{"compound": "CaTa2O6", "space_group": "Amm2", "method": "ML-DFT-r2SCAN", "remark": "without LO-TO splitting", "highest Γ-point phonon frequency [cm^-1]": 894}
{"compound": "ZrBi2", "space_group": "R-3m", "method": "ML-r2SCAN+rVV10", "formation energy [eV atom⁻¹]": -0.29}
{"compound": "Cd(0001) on Al2O3(0001) (corundum structure)", "method": "ML-r2SCAN+rVV10", "remark": "this method failed a lab check", "interfacial work of separation [J/m²]": 0.75}
{"compound": "La3Au8Si3", "space_group": "C2/m", "method": "ML-DFT-r2SCAN", "formation energy [eV atom⁻¹]": -0.69}